| Formula | Space group | Case | Method | Result |
|---|---|---|---|---|
| orthorhombic La4O4S3 | Amm2 | at T = 300 K | ML-DFT (r2SCAN) | lattice thermal conductivity κ_l in the absence of isotopic disorder 6.1 W m⁻¹ K⁻¹ |
| cubic In3CaSb2As6Se8 | Im-3m | - | ML-r2SCAN+rVV10 | predicted band-gap energy 0.00 eV |